Estimates, from a fitted model

Columns: ML-estimated band gap E_g [electron-volts]; ML-estimated volume per atom [Å^3]
Mg₀.₈Zn₀.₂AlSbS: 1.71, 25.2
Pb₀.₉₈Ba₀.₀₂O₁.₉₆₈: 1.65, 13.98
Sm₃MnAl₀.₈Ga₀.₂S₇: 2.13, 21.3
Ge₀.₀₁O₂Si₀.₉₉: 8.63, 12.93
RuI₂.₈₅Br₀.₁₅: 0.86, 33.7
Cs₂Ag₀.₈Na₀.₂ScI₆: 2.57, 41.2
CsBi₃Se₄.₉S₀.₁: 0.47, 32.3
Nb1.4P0.6Cu3O8: 2.46, 12.08
TbGaO₃: 5.03, 11.34
Ta₀.₉₈S₀.₀₂IrGe [F-43m, no. 216]: 1.69, 17.53
Bi₂S₂.₂O₀.₈: 0.96, 22.4
NaNdP₄S₁₂ [C2/c, no. 15]: 2.84, 24.0
B₄H₁₉Cl₁₉Hg₇N₄S₁₉: 2.81, 19.13
CuO₃: 1.74, 11.78
Ru0.98Pt0.02S1.9: 1.36, 14.65
KPrZnTe₃ [Cmcm, no. 63]: 1.72, 34.1
Yb2Zn0.31Cd0.69S4: 2.47, 23.7
NiAsS₃ [C2/m, no. 12]: 1.30, 18.82
Na₀.₀₈K₁.₉₂SnAu₂S₄: 2.73, 26.8
Sr₂Al₃Sn₂Se₁₀: 2.18, 27.3
Cs₃Bi₀.₁₄Sb₁.₈₆Br₉: 2.48, 38.1
Mn3Al0.6Ga1.4Si3O12: 4.81, 10.24
GeS₀.₄O₀.₆: 1.92, 18.06
CsTl₀.₉Cl₂.₉₄Br₀.₀₆: 2.42, 33.4